amorphous Si60Ta40 oxide was studied in ML-r2SCAN (remark: a learned potential made the glass), where its static k value equals 7.6. Within ML-r2SCAN, amorphous Si23.5Al12.6O60.1N3.8 (remark: a learned potential made the glass) is found to have a static k value of 5.20. amorphous Zr17.7Si9.6Zn4.2In3.9O64.6 was studied in ML-r2SCAN (remark: a learned potential made the glass), where its static k value equals 15.0. amorphous Ti55Si26Mg19 oxide was studied in ML-r2SCAN (remark: a learned potential made the glass), where its static k value equals 15.2. amorphous Sr27.6Si9.5Mg8.1O54.8 was studied in ML-r2SCAN (remark: a learned potential made the glass), where its static k value equals 11.6. amorphous Al19Si13.4Y4.9O62.7 was studied in ML-r2SCAN (remark: a learned potential made the glass), where its static k value equals 7.7. Within ML-r2SCAN, amorphous S78P10Ca6La6 oxide (remark: a learned potential made the glass) is found to have a static k value of 6.32. Within ML-r2SCAN, amorphous arsenic-tellurium-selenium (6 at.% As, 4 at.% Te and 90 at.% Se) (remark: a learned potential made the glass) is found to have a static k value of 9.4. amorphous Sb49Ge9S26Se16 was studied in ML-r2SCAN (remark: a learned potential made the glass), where its static k value equals 26.2. Within ML-r2SCAN, amorphous Si21.7La12.8Al1.1O64.3 (remark: a learned potential made the glass) is found to have a static k value of 10.8. Within ML-r2SCAN, amorphous Sn61La24Al9Zn6 oxide (remark: a learned potential made the glass) is found to have a static k value of 16.3. Within ML-r2SCAN, amorphous Hf14.3Zr8.8Al7.5Ta3.4O66 (remark: a learned potential made the glass) is found to have a static k value of 18.2.